Predictions of a model fitted to DFT for known or invented materials (not first-principles results):

compound; symmetry; system; method; result
CsB4O6; R-3, #148; -; ML-r2SCAN, quasi-harmonic to first order; r²SCAN orientation-averaged coefficient of linear thermal expansion at 300 K 11 10⁻⁶/K
CrRbP2O7(001) surface; P21, #4; from the bulk band edges; ML-r2SCAN+U; E_vac − E_VBM 7.2 eV
Hg2BaSb2(10-13) surface; P-3m1, #164; -; ML-r²SCAN; surface energy σ 0.3 J/m^2
MoSe2 monolayer in contact with Zn(0001); -; -; ML-r2SCAN+rVV10; energy per unit area to separate the interface into unrelaxed slabs 0.5 J/m^2